ML estimates for known or invented materials.

With ML-r2SCAN with hybrid band edges, we obtain for amorphous Al$_{0.7}$Ir$_{0.3}$O$_{1.65}$/4H-SiC (remark: a learned potential made the glass; this method failed a lab check) an electron barrier of 0.58 eV. With ML-r2SCAN with hybrid band edges, we obtain for amorphous Si$_{0.6}$Al$_{0.4}$O$_{1.8}$/GaSb (remark: a learned potential made the glass; this method failed a lab check) an electron barrier of 3.58 eV. Calculations on amorphous Ta$_{0.9}$Al$_{0.1}$O$_{2.4}$/ML MoTe$_{2}$ with ML-r2SCAN with hybrid band edges (remark: a learned potential made the glass; this method failed a lab check) yield an electron barrier of 0.49 eV. Calculations on amorphous Tm$_{2}$Ge$_{2}$O$_{7}$/SiGe$_{3}$ with ML-r2SCAN with hybrid band edges (remark: a learned potential made the glass; this method failed a lab check; 4f levels left out) yield an electron barrier of 1.67 eV. Calculations on amorphous Hf$_{0.8}$Ga$_{0.2}$O$_{1.9}$/InGaAs$_{2}$ with ML-r2SCAN with hybrid band edges (remark: a learned potential made the glass; this method failed a lab check) yield an electron barrier of 2.66 eV. With ML-r2SCAN with hybrid band edges, we obtain for amorphous Sc$_{0.6}$Nb$_{0.4}$O$_{1.9}$/4H-SiC (remark: a learned potential made the glass; this method failed a lab check) an electron barrier of -0.05 eV. Calculations on amorphous Ta$_{0.6}$Y$_{0.4}$O$_{1.8}$N$_{0.2}$/GaN with ML-r2SCAN with hybrid band edges (remark: a learned potential made the glass; this method failed a lab check) yield an electron barrier of 1.27 eV. With ML-r2SCAN with hybrid band edges, we obtain for amorphous Zr0.7La0.3O1.85 on monolayer WS2 (remark: a learned potential made the glass; this method failed a lab check) an electron barrier of 2.38 eV. With ML-r2SCAN with hybrid band edges, we obtain for amorphous La$_{2}$O$_{3}$/ML WS$_{2}$ (remark: a learned potential made the glass; this method failed a lab check) an electron barrier of 3.42 eV. With ML-r2SCAN with hybrid band edges, we obtain for amorphous Ba$_{0.8}$Sc$_{0.2}$O$_{1.1}$/GaN (remark: a learned potential made the glass; this method failed a lab check) an electron barrier of 1.04 eV. Calculations on amorphous Ba0.6Sc0.4O1.2 on 4H-SiC with ML-r2SCAN with hybrid band edges (remark: a learned potential made the glass; this method failed a lab check) yield an electron barrier of 0.08 eV. Calculations on amorphous AlNbO4 on Si with ML-r2SCAN with hybrid band edges (remark: a learned potential made the glass; this method failed a lab check) yield an electron barrier of 0.45 eV.